# Predictions of a model fitted to DFT for possibly hypothetical materials (not calculations)

Calculations on Na15Pt8InH16F64 (C2) with ML-r²SCAN yield a shear elastic modulus of 13.9 GPa.

Calculations on Ti₂CdN (R3̄m) with ML-r²SCAN yield a shear elastic modulus of 85 GPa.

With ML-r2SCAN+U, we obtain for MnTl2Ni2GeO8 (P21/m) a shear elastic modulus of 52 GPa.

With ML-r²SCAN, we obtain for Ca₂₁La₁₄Mg₃₀Au (P3̄m1) a shear elastic modulus of 16.8 GPa.